Machine-learning estimates, not calculations

monoclinic Cu2SiS3(010) with a fcc Cu(110) overlayer was studied in ML-r2SCAN+rVV10 (remark: this method failed a lab check: work of separation), where its work of separation per unit area equals 1.7 J/m^2. Within ML-r2SCAN+rVV10, rock-salt TbAs(100) with a cubic TmMg(100) overlayer is found to have a work of separation per unit area of 2.15 J/m^2. oP10-CrB4(101) with an orthorhombic Cu3Ge(001) overlayer was studied in ML-r2SCAN+rVV10, where its work of separation per unit area equals 2.49 J/m^2. Within ML-r2SCAN+rVV10, hexagonal LaZn5(10-10) with a WC-type ZrTe(10-10) overlayer is found to have a work of separation per unit area of 1.39 J/m^2. Within ML-r2SCAN+rVV10, orthorhombic PdSe2(001) with a rhombohedral Ba2BiSbO6(01-12) overlayer is found to have a work of separation per unit area of 0.56 J/m^2. rock-salt CdO(100) with a cubic PtSn2(111) overlayer was studied in ML-r2SCAN+rVV10 (remark: this method failed a lab check: work of separation), where its work of separation per unit area equals 0.89 J/m^2. Within ML-r2SCAN+rVV10, cubic SrTl(100) with a tetragonal CuAu(001) overlayer is found to have a work of separation per unit area of 2.51 J/m^2. Within ML-r2SCAN+rVV10, Sr(111) on top of Sc-terminated aluminium diboride-type ScB2(0001) (remark: this method has passed no lab check, and failed one on pairs that react) is found to have an interface separation energy of 1.39 J/m^2. cubic Cu3TaSe4(110) with a β-YSF(10-10) overlayer was studied in ML-r2SCAN+rVV10, where its work of separation per unit area equals 0.5 J/m^2. Within ML-r2SCAN+rVV10, Fm-3m ScSe(100) on Pm-3m ScRh3(100) is found to have a work of separation per unit area of 3.18 J/m^2. C15 YRh2(100) with a bcc Cr(110) overlayer was studied in ML-r2SCAN+rVV10, where its work of separation per unit area equals 3.7 J/m^2. Within ML-r2SCAN+rVV10, orthorhombic LaGaO3(100) with a rhombohedral BiFeO3(11-20) overlayer is found to have a work of separation per unit area of 2.9 J/m^2. Within ML-r2SCAN+rVV10, R-3c Ni3C(01-12) on R-3c TeO3(10-11) (remark: this method failed a lab check: work of separation) is found to have a work of separation per unit area of 3.78 J/m^2. hexagonal GaS(0001) with a cubic RuAl(111) overlayer was studied in ML-r2SCAN+rVV10 (remark: this method failed a lab check: work of separation), where its work of separation per unit area equals 1.31 J/m^2. rhombohedral RbLuSe2(11-20) with a cubic NbC(100) overlayer was studied in ML-r2SCAN+rVV10 (remark: this method failed a lab check: work of separation), where its work of separation per unit area equals 0.62 J/m^2. Within ML-r2SCAN+rVV10, Pnma IrSi(011) on Fm-3m MgS(100) (remark: this method failed a lab check: work of separation) is found to have a work of separation per unit area of 0.97 J/m^2. Within ML-r2SCAN+rVV10, R-3m RbErO2(10-14) on Fm-3m RbBr(110) is found to have a work of separation per unit area of 0.34 J/m^2. AlB2-type YSi2(10-10) with a cubic ZrRh3(111) overlayer was studied in ML-r2SCAN+rVV10, where its work of separation per unit area equals 3.85 J/m^2. C15 MgCu2(111) with a CsCl-type TbZn(100) overlayer was studied in ML-r2SCAN+rVV10, where its work of separation per unit area equals 2.94 J/m^2. monoclinic Ta6S(001) with a marcasite-type CuSe2(010) overlayer was studied in ML-r2SCAN+rVV10, where its work of separation per unit area equals 4.22 J/m^2. tetragonal SnO2(100) with an orthorhombic NbB(010) overlayer was studied in ML-r2SCAN+rVV10 (remark: this method failed a lab check: work of separation), where its work of separation per unit area equals 3.91 J/m^2. Within ML-r2SCAN+rVV10, Im-3m Mo(110) on Fm-3m PbS(100) (remark: this method failed a lab check: work of separation) is found to have a work of separation per unit area of 2.63 J/m^2. Im-3m Li(100) on R-3m RbHoO2(10-11) was studied in ML-r2SCAN+rVV10 (remark: this method failed a lab check: work of separation), where its work of separation per unit area equals 0.86 J/m^2. R-3m Pt3Te4(0001) on Fd-3m NdMg2(111) was studied in ML-r2SCAN+rVV10, where its work of separation per unit area equals 1.92 J/m^2. Within ML-r2SCAN+rVV10, R-3m Th3N4(0001) on R3m ZrCl2(0001) is found to have a work of separation per unit area of 0.28 J/m^2. Within ML-r2SCAN+rVV10, orthorhombic Bi2GeO5(110) with a hexagonal Ti(10-11) overlayer (remark: this method failed a lab check: work of separation) is found to have a work of separation per unit area of 4.67 J/m^2. Within ML-r2SCAN+rVV10, hexagonal Cr2AlC(0001) with a cubic Nb3Pt(110) overlayer is found to have a work of separation per unit area of 4.77 J/m^2. Within ML-r2SCAN+rVV10, cubic ZnSe2(110) with a SiC(110) [F-43m] overlayer is found to have a work of separation per unit area of 1.57 J/m^2. orthorhombic Ag2SO4(111) with a hcp Os(0001) overlayer was studied in ML-r2SCAN+rVV10 (remark: this method failed a lab check: work of separation), where its work of separation per unit area equals 1.52 J/m^2. P6222 TaGe2(10-10) on Pm-3n V3Ge(110) was studied in ML-r2SCAN+rVV10, where its work of separation per unit area equals 5.01 J/m^2. Within ML-r2SCAN+rVV10, Cmcm LaRh(010) on P-3m1 ZrSe2(0001) (remark: this method failed a lab check: work of separation) is found to have a work of separation per unit area of 1.15 J/m^2. Within ML-r2SCAN+rVV10, fcc Rh(111) with a tetragonal CrO2(101) overlayer is found to have a work of separation per unit area of 2.47 J/m^2.